Estimates, from a fitted model

compound | ML-estimated band gap [eV]
Ba3Sn0.96Bi2.04Se8, 0.8
GeO₈Sm₄, 5.0
Ba2CaAl2As3.85P0.15, 1.1
H5C6BrF2, 3.7
MgLiAsS4 [I-4], 2.6
Au₂BaO₄Sn, 2.2
Mo₂NaO₆Y, 1.0
Er₂Se₄Sr, 2.3
Al₂Cs₂GeS₆, 3.5
TbV₀.₈₅P₀.₁₅O₄ [I4₁/amd], 3.6
SrBr₀.₈Cl₀.₂F, 7.0
AlLa₃Se₇Zn, 2.4
BMoO₉Tb₃, 3.3
In₀.₀₇Ga₁.₉₃HgSe₄, 1.9
Ba₄.₇₅Mg₀.₂₅B₃O₉F, 5.5
KSe15, 1.7
Gd₀.₁₆Bi₀.₈₄AlO₃, 3.7
KLa₅S₈, 2.7
Cs₃LaBr₀.₁I₅.₉ [Fm3̄m], 4.2
Ag₂O₀.₉₅Se₀.₀₅, 1.6
O₂TeTm₂, 2.1
Ba3Te5W3O15F14, 4.0
SrTb1.94Gd0.06O4, 5.1
GaLa₃O₁₃SrTi₃, 3.7